Compound & Space group & Theory & Result \\
\hline
Ca5Se4O & Immm & ML-r2SCAN+rVV10 & largest gap in the vibrational density of states (VDOS) 13 cm-1 \\
W2NbTa3Sc3 & C2/m & ML-r²SCAN & stiffness coefficient c13 102 GPa \\
Ru3AlGe & Pm-3m & ML-r²SCAN & imaginary part of the dielectric function at 633 nm 11.0 \\
SrLa2Se5O14 & C2/c & ML-HSE & estimated minimum direct band gap with spin-orbit coupling 5.40 eV \\